Estimates, from a fitted model

Columns: ML-estimated Debye temperature [kelvin]; ML-estimated volume per atom [Å³]
VBe$_{4}$Ni: 760 9.2
BCuSe$_{2}$: 340 17.0
BSrTa: 230 23
MoCo$_{2}$Ti: 360 13.2
Pt$_{2}$Mn$_{4}$O: 290 13.8
Lu$_{0.95}$Sc$_{0.05}$MnSi: 340 17.6
Fe$_{2}$TiCaSb$_{2}$: 270 19.7
Zr$_{2}$Dy$_{2}$O$_{7}$: 520 13.1